Estimates, from a fitted model

For each compound: ML-estimated thermal conductivity [W/(cm K)]; ML-estimated melting point [kelvins]; ML-estimated Debye temperature θ_D [K]
Sr3Gd2Sb4Se12: 0.0056 1177 200
KSbTe$_2$: 0.0080 913 163
TbGaO$_3$: 0.057 2063 511
CsBeSb: 0.037 1202 205
SrAg2SnSe4 [I222]: 0.0051 1109 162
PrSeSn: 0.078 1562 231
Ag$_3$GeP$_7$: 0.016 1039 321
KAg$_9$Te$_5$: 0.0021 1099 138
Pr2Er2Nd2Si6O21 [C2/m]: 0.019 1929 456
MgPt$_2$Se$_3$: 0.024 1324 220
Er$_6$SrTe$_2$: 0.036 1823 190
orthorhombic Ca$_2$Bi$_3$ [Pnna]: 0.12 1141 164
ZrS0.34Se1.66: 0.047 1553 225
Y$_6$Zr$_7$P$_{16}$: 0.058 2038 390
MnP0.75Sb0.25Se3: 0.028 1009 193
C0.3N0.7: 0.09 377 285
RbLaHoSbO$_6$: 0.018 2104 405
Mg$_2$Ge$_{0.54}$Si$_{0.46}$: 0.040 1340 516
SnSe$_2$Pb: 0.010 1174 184
KCaF$_3$: 0.044 1409 419
GeS$_{0.1}$Se$_{0.9}$: 0.014 847 225
Nb$_{2.96}$Mo$_{0.04}$Rh: 0.20 2095 393
SrH$_4$SeO$_6$: 0.011 732 316
ErP$_2$Br$_2$: 0.019 1089 200
Na$_2$SiP$_2$: 0.031 1118 331
CoSiTe$_3$: 0.018 998 206
YCrSe$_3$: 0.016 1555 274
tetragonal Nd$_2$Ge$_{1.84}$Si$_{0.16}$O$_7$ [P4$_1$]: 0.019 1719 432
cubic ClO [Fm$\bar{3}$m]: 0.025 165 153
Au$_3$SnP$_7$: 0.031 1093 302
TlBi$_7$Se$_2$S$_9$: 0.0062 1002 184
Na$_3$NdMo$_3$O$_{12}$: 0.017 1174 351